Estimates, from a fitted model

The ML-estimated maximum zone-centre phonon frequency of Nd2Ir2S7 is generally given as 371 cm^-1.

The ML-estimated maximum zone-centre phonon frequency of BaHf2S5 is generally given as 404 cm^-1.

The ML-estimated bulk modulus B of Ca2Ta3N (space group P4132) is generally given as 97 GPa.

The ML-estimated atomic volume of NdGa4Ru4 (P42/n) is generally given as 16.4 Å^3.

The ML-estimated elastic constant c12 of Sn0.5Si0.5O2 is generally given as 56 GPa.

The ML-estimated lattice contribution to the thermal conductivity of BaTe2Au2 is generally given as 0.312 W/m·K.

The ML-estimated hardness of Mg2YbP2 is generally given as 5.0 GPa.

The ML-estimated band gap of Cd6.25Cu0.75H12Cl2 is generally given as 2.73 eV.